1. Hf4Nb2CoMo3N10 (P3): ML-HSE06 estimated band gap 0.00 eV
2. NdTl$_{2}$S$_{3}$ (P2$_{1}$/m, monoclinic): ML-r²SCAN+rVV10 (remark: 4f levels left out) estimated band gap 0.03 eV
3. amorphous Hf38S33Zr16Y13 oxynitride with 49% N: ML-r²SCAN+rVV10 (remark: a learned potential made the glass) Young's modulus 128 GPa
4. Cu$_{2}$Ni$_{15}$Ca$_{2}$(11$\bar{2}$0) (R$\bar{3}$m, rhombohedral): ML-r2SCAN surface energy 1.89 J/m2